Estimates for ideal, clean interfaces

Crystal & Functional & Remark & Result \\
\hline
zirconium silicate (110) [I4$_{1}$/amd]/Na$_{4}$OI$_{2}$(001) [I4/mmm] stack & surrogate r²SCAN+rVV10 & - & work per unit area to separate the interface into two free surfaces 0.37 J m-2 \\
yttrium(0001) deposited on niobium nitride (110) & surrogate r²SCAN+rVV10 & this method has passed no lab check, and failed one on pairs that react & reversible work per unit area to separate the interface into two free surfaces 3.86 J m-2 \\
iridium(110) [Fm$\bar{3}$m]/scandium diboride (0001) [P6/mmm] stack & surrogate r²SCAN+rVV10 & - & work per unit area to separate the interface into two free surfaces 5.76 J m-2 \\
ScPt$_{3}$(100) [Pm$\bar{3}$m]/barium stannate (100) [Pm$\bar{3}$m] stack & surrogate r²SCAN+rVV10 & this method failed a lab check: work of separation & work per unit area to separate the interface into two free surfaces 2.9 J m-2 \\